Machine-learning estimates, not calculations

Im-3m Cr(110) on P3121 BaZnO2(01-12) by ML-r2SCAN+rVV10 (remark: this method failed a lab check: work of separation) => ideal work of separation (W_sep) 2.3 J m⁻²